Estimates for ideal, clean interfaces

| crystal | functional | remark | result |
|---|---|---|---|
| cubic La(100)/cubic NaF(100) stack | surrogate r2SCAN+rVV10 | this method failed a lab check: work of separation | work per unit area to separate the interface into two free surfaces 0.5 J/m2 |
| cubic ScRh3(100)/rhombohedral Zr3O(10-11) stack | surrogate r2SCAN+rVV10 | - | work per unit area to separate the interface into two free surfaces 4.9 J/m2 |
| P63/mmc Nb2AlC(0001) on P63/mcm Zr5Ge3(0001) | surrogate r2SCAN+rVV10 | - | work per unit area to separate the interface into two free surfaces 4.2 J/m2 |
| cubic YRh2(110)/tetragonal CuGaS2(110) stack | surrogate r2SCAN+rVV10 | this method failed a lab check: work of separation | work per unit area to separate the interface into two free surfaces 2.1 J/m2 |
| orthorhombic Ga(111)/orthorhombic Cu3Al(001) stack | surrogate r2SCAN+rVV10 | - | work per unit area to separate the interface into two free surfaces 2.2 J/m2 |
| hexagonal SrCuAs(10-10)/cubic LiAlSi(110) stack | surrogate r2SCAN+rVV10 | - | work per unit area to separate the interface into two free surfaces 1.2 J/m2 |
| tetragonal TaRu(110)/tetragonal TiAl(110) stack | surrogate r2SCAN+rVV10 | - | work per unit area to separate the interface into two free surfaces 4 J/m2 |
| Os(0001) on top of VC(001) | surrogate r2SCAN+rVV10 | this method has passed no lab check, and failed one on pairs that react | reversible work per unit area to separate the interface into two free surfaces 4 J/m2 |
| trigonal Co2AlSi2(0001)/hexagonal Be(0001) stack | surrogate r2SCAN+rVV10 | - | work per unit area to separate the interface into two free surfaces 2.7 J/m2 |
| hexagonal C(0001)/trigonal Sm2O2S(0001) stack | surrogate r2SCAN+rVV10 | this method failed a lab check: work of separation | work per unit area to separate the interface into two free surfaces 0.2 J/m2 |
| Ca(001) on Y2Si2O7(111) (thortveitite structure) | surrogate r2SCAN+rVV10 | this method failed a lab check: a work of adhesion's change between two substrates | reversible work per unit area to separate the interface into two free surfaces 1.2 J/m2 |
| tetragonal TaRu(110)/cubic KBr(110) stack | surrogate r2SCAN+rVV10 | this method failed a lab check: work of separation | work per unit area to separate the interface into two free surfaces 0.7 J/m2 |
| Pnma Ru2Si(001) on Fm-3m NdN(100) | surrogate r2SCAN+rVV10 | this method failed a lab check: work of separation | work per unit area to separate the interface into two free surfaces 2.3 J/m2 |
| hexagonal Ru2B3(10-11)/orthorhombic Pd7Se4(010) stack | surrogate r2SCAN+rVV10 | - | work per unit area to separate the interface into two free surfaces 2.9 J/m2 |
| hexagonal Be(0001)/cubic BeS(111)B stack | surrogate r2SCAN+rVV10 | this method failed a lab check: work of separation | work per unit area to separate the interface into two free surfaces 0.7 J/m2 |
| P21/m Ir4Si5(001) on Fm-3m PbS(100) | surrogate r2SCAN+rVV10 | this method failed a lab check: work of separation | work per unit area to separate the interface into two free surfaces 1.4 J/m2 |
| Ba(110) on top of Ta-terminated tungsten carbide-structured TaN(0001) | surrogate r2SCAN+rVV10 | this method has passed no lab check, and failed one on pairs that react | reversible work per unit area to separate the interface into two free surfaces 2.2 J/m2 |
| cubic TiIr3(100)/cubic ThGe(100) stack | surrogate r2SCAN+rVV10 | - | work per unit area to separate the interface into two free surfaces 4.2 J/m2 |
| trigonal Ta2N(10-10)/hexagonal Zn(10-10) stack | surrogate r2SCAN+rVV10 | - | work per unit area to separate the interface into two free surfaces 2.8 J/m2 |
| tetragonal ZrO2(100)/tetragonal AlInAs2(100) [zincblende (110)] stack | surrogate r2SCAN+rVV10 | - | work per unit area to separate the interface into two free surfaces 1 J/m2 |
| trigonal Sc2C(0001)/cubic TiN(100) stack | surrogate r2SCAN+rVV10 | - | work per unit area to separate the interface into two free surfaces 2.5 J/m2 |
| cubic PbSe(111)/cubic Na3OCl(100) stack | surrogate r2SCAN+rVV10 | - | work per unit area to separate the interface into two free surfaces 0.8 J/m2 |
| hexagonal NbGe2(10-11)/hexagonal Nb2AlC(0001) stack | surrogate r2SCAN+rVV10 | - | work per unit area to separate the interface into two free surfaces 4.2 J/m2 |
| TiN(001) on top of YB-terminated YB2(11−21) | surrogate r2SCAN+rVV10 | this method has passed no lab check, and failed one on pairs that react | reversible work per unit area to separate the interface into two free surfaces 1.7 J/m2 |